According to ML-HSE06 on a learned potential's paths, Ag interstitial migration in chalcopyrite AlAgTe2 (ion charge: 1, path: the easiest) has a migration barrier of 0.12 eV.

According to ML-r2SCAN+rVV10 on a learned potential's paths, Ba migration by the vacancy mechanism in BaBiBS4 (space group C2/m) (charge: 2, path: the easiest) has a migration barrier of 1.02 eV.

At the ML-r2SCAN+U on a learned potential's paths level, O migration by the vacancy mechanism in Na4Ti3Cr4GeO16 (space group P-1) (charge: -2, path: the easiest) shows a migration barrier of 0.94 eV.

At the ML-HSE06 on a learned potential's paths level, migration of the O vacancy in Al2Ca3O6 (space group No. 139) (ion charge: -2, path: the easiest) shows a migration barrier of 0.61 eV.

According to ML-r2SCAN on a learned potential's paths, migration of the O vacancy in ScGdLi8Ge2O13 (space group No. 8) (ion charge: -2, path: the easiest) has a migration barrier of 0.82 eV.

At the ML-r2SCAN+U on a learned potential's paths level, migration of the Nb vacancy in VNbMg30O32 (space group No. 123) (ion charge: 3, path: the easiest) shows a migration barrier of 3.05 eV.

At the ML-r2SCAN+rVV10 on a learned potential's paths level, migration of the Ti vacancy in TiInGePSe6 (space group No. 186) (ion charge: 2, path: the easiest) shows a migration barrier of 1.62 eV.

According to ML-HSE06 on a learned potential's paths, migration of the Pb vacancy in MnPb2O4 (space group No. 142) (ion charge: 2, path: the easiest) has a migration barrier of 1.33 eV.

At the ML-r2SCAN on a learned potential's paths level, V migration by the interstitial mechanism in VPd5P (space group P4/mmm) (path: the easiest) shows a migration barrier of 1.27 eV.

At the ML-r2SCAN on a learned potential's paths level, migration of the Ba vacancy in MoCa2BaN4 (space group No. 31) (ion charge: 2, path: the easiest) shows a migration barrier of 1.31 eV.

According to ML-HSE06 on a learned potential's paths, O migration by the vacancy mechanism in Cu2WO4 (space group I41/amd) (charge: -2, path: the easiest) has a migration barrier of 0.77 eV.

At the ML-r2SCAN on a learned potential's paths level, migration of the N vacancy in OsN (space group No. 63) (path: the easiest) shows a migration barrier of 2.39 eV.

According to ML-r2SCAN on a learned potential's paths, migration of the Ni vacancy in ZnNi6Ca3B2 (space group No. 166) (path: the easiest) has a migration barrier of 1.56 eV.

According to ML-r2SCAN on a learned potential's paths, Cd migration by the interstitial mechanism in Cd4Ge4As7P (space group R-3) (charge: 2, path: the easiest) has a migration barrier of 0.42 eV.

According to ML-r2SCAN+rVV10 on a learned potential's paths, O interstitial migration in SnBa3O (space group No. 221) (path: the easiest) has a migration barrier of 0.57 eV.

At the ML-r2SCAN on a learned potential's paths level, migration of the O vacancy in TaTi2GaO8 (space group No. 13) (ion charge: -2, path: the easiest) shows a migration barrier of 1.18 eV.